| formula | symmetry | system | functional | remark | result |
|---|---|---|---|---|---|
| NaO6V2 | P21 | - | ML-r2SCAN+U, with HSE06's ε∞ | - | static dielectric constant ε0 14 |
| amorphous Ge33Sb14Se53 | - | - | ML-r2SCAN with HSE06's shift | a learned potential made the glass; this method failed a lab check | estimated band gap energy by the Tauc method 1.0 eV |
| Na2W2O7 | C2 | neutral Na vacancy, Na-rich | ML-r²SCAN | - | formation energy 5.2 eV |
| In0.5Ga0.5As0.9375Sb0.0625/In0.6875Al0.3125As0.25Sb0.75 heterojunction, pseudomorphic on GaAs(001) | - | - | ML-HSE06 + spin-orbit coupling | this method failed a lab check | valence-band offset (In0.5Ga0.5As0.9375Sb0.0625 minus In0.6875Al0.3125As0.25Sb0.75) -0.7 eV |